# ML estimates for real and hypothetical materials (not calculations)

ML-OFR2 predicts that Li5RhZn2 (space group Pbam) has a predicted band-gap energy of 0.00 eV.

ML-r2SCAN gives TiPtZnIn (space group F-43m, #216) a predicted band-gap energy of 0.00 eV.

ML-r2SCAN+rVV10 predicts that TlHgScBr6 (space group P312, #149) has a predicted band-gap energy of 2.00 eV.

ML-r2SCAN predicts that Ba3Y6Mg2Fe8Ge3 (space group P-3m1, #164) has a predicted band-gap energy of 0.00 eV.